Approximate values from a learned model for materials that may not exist (not simulated directly):

According to an ML model of the study of a defect (r2SCAN, against HSE06's band edges), Sb_Se in SiSe2 (I-42d, No. 122) (remark: further charges may be stable) has a ΔHf of the defect at EF = E_VBM + Eg/2 in its most favorable growth limit of 1.36 eV.
At the ML model of the study of a defect (r2SCAN, against HSE06's band edges, with one trapped carrier's self-interaction removed) level, Al on Ti's site in BaCa3Ti4O12 (C2/c) (remark: further charges may be stable) shows a ΔHf of the defect at EF = E_VBM + Eg/2 in its most favorable growth limit of 0.16 eV.
At the ML model of the study of a defect (r2SCAN, against HSE06's band edges) level, H_i in Al5C3N (P6_3/mmc, No. 194) (remark: further charges may be stable) shows a ΔHf of the defect at EF = E_VBM + Eg/2 in its most favorable growth limit of 1.18 eV.
According to ML-r2SCAN with HSE06 band edges, Fe_Ge in Ge (Fd-3m, No. 227) (under the most favorable growth conditions for the defect) (remark: further charges may be stable) has a formation energy for EF in the middle of the band gap of 2.01 eV.
At the ML-r2SCAN+rVV10 with HSE06 band edges level, Cd on As's site in CsGe3As3 (Pnma) (in the growth that favours it most) (remark: further charges may be stable) shows a formation energy for EF in the middle of the band gap of 1.44 eV.
At the ML-r2SCAN+rVV10 with HSE06 band edges level, S vacancy in Tl2GeS3 (P-1) (in the growth that favours it most) (remark: further charges may be stable) shows a formation energy for EF in the middle of the band gap of 0.71 eV.
According to ML-r2SCAN with HSE06 band edges, Zr_Sc in VScO4 (I4_1/a, No. 88) (under the most favorable growth conditions for the defect) (remark: further charges may be stable) has a formation energy for EF in the middle of the band gap of -0.77 eV.
At the ML-r2SCAN+rVV10 with HSE06 band edges level, Sr_Rb in PtRb2Cl6 (Fm-3m, No. 225) (under the most favorable growth conditions for the defect) (remark: further charges may be stable) shows a formation energy for EF in the middle of the band gap of 0.18 eV.
At the ML model of the study of a defect (r2SCAN+rVV10, against HSE06's band edges) level, interstitial O in Be3CdSi4Sb2As6 (P1) (remark: further charges may be stable) shows a ΔHf of the defect at EF = E_VBM + Eg/2 in its most favorable growth limit of 2.94 eV.
At the ML model of the study of a defect (r2SCAN, against HSE06's band edges) level, Te on Si's site in BaSi4O9 (P321) (remark: further charges may be stable) shows a ΔHf of the defect at EF = E_VBM + Eg/2 in its most favorable growth limit of 2.84 eV.
According to ML-r2SCAN with HSE06 band edges, Mg_Cu in MgCu2SiTe4 (Pmn2_1, No. 31) (under the most favorable growth conditions for the defect) (remark: further charges may be stable) has a formation energy for EF in the middle of the band gap of 0.94 eV.
At the ML-r2SCAN with HSE06 band edges level, interstitial H in K2Ba3AgS3F3 (P2221) (in the growth that favours it most) (remark: further charges may be stable) shows a formation energy for EF in the middle of the band gap of 1.64 eV.
According to ML-r2SCAN with HSE06 band edges, Cu vacancy in Cu3TaTe4 (P-43m) (in the growth that favours it most) (remark: further charges may be stable) has a formation energy for EF in the middle of the band gap of 0.15 eV.
At the ML-r2SCAN with HSE06 band edges level, C_As in NaAsN2 (I-42d, No. 122) (under the most favorable growth conditions for the defect) (remark: further charges may be stable) shows a formation energy for EF in the middle of the band gap of 3.62 eV.
At the ML-r2SCAN with HSE06 band edges level, Zr_Y in NbYO4 (I4_1/a, No. 88) (under the most favorable growth conditions for the defect) (remark: further charges may be stable) shows a formation energy for EF in the middle of the band gap of -0.96 eV.
At the ML model of the study of a defect (r2SCAN, against HSE06's band edges) level, F_S in In2ZnAg2S5 (Cm, No. 8) (remark: further charges may be stable) shows a ΔHf of the defect at EF = E_VBM + Eg/2 in its most favorable growth limit of 0.90 eV.
According to ML-r2SCAN+rVV10 with HSE06 band edges, V_Te in PrHgCu2Te3Se (P-1, No. 2) (under the most favorable growth conditions for the defect) (remark: further charges may be stable) has a formation energy for EF in the middle of the band gap of 1.29 eV.
According to an ML model of the study of a defect (r2SCAN+rVV10, against HSE06's band edges), Rh on P's site in ScP15 (P-1) (remark: further charges may be stable) has a ΔHf of the defect at EF = E_VBM + Eg/2 in its most favorable growth limit of 2.58 eV.
At the ML model of the study of a defect (r2SCAN+rVV10, against HSE06's band edges) level, Si_N in Al2InN3 (Cmc2_1, No. 36) (remark: further charges may be stable) shows a ΔHf of the defect at EF = E_VBM + Eg/2 in its most favorable growth limit of 7.07 eV.
According to an ML model of the study of a defect (r2SCAN, against HSE06's band edges), H_i in MgCuKTe2 (P3m1, No. 156) (remark: further charges may be stable) has a ΔHf of the defect at EF = E_VBM + Eg/2 in its most favorable growth limit of 1.23 eV.
At the ML-r2SCAN with HSE06 band edges level, P_S in Ir2GaBiS6 (P2_1/m, No. 11) (under the most favorable growth conditions for the defect) (remark: further charges may be stable) shows a formation energy for EF in the middle of the band gap of 0.70 eV.
At the ML-r2SCAN with HSE06 band edges level, As_O in Zr2La2O7 (Fd-3m, No. 227) (under the most favorable growth conditions for the defect) (remark: further charges may be stable) shows a formation energy for EF in the middle of the band gap of 3.02 eV.
According to ML-r2SCAN with HSE06 band edges, Mg_Ga in Ga2CuAgO4 (P-6m2, No. 187) (under the most favorable growth conditions for the defect) (remark: further charges may be stable) has a formation energy for EF in the middle of the band gap of 0.13 eV.
According to ML-r2SCAN+rVV10 with HSE06 band edges, V_Mg in CdMgSe2 (Pna2_1, No. 33) (under the most favorable growth conditions for the defect) (remark: further charges may be stable) has a formation energy for EF in the middle of the band gap of 1.83 eV.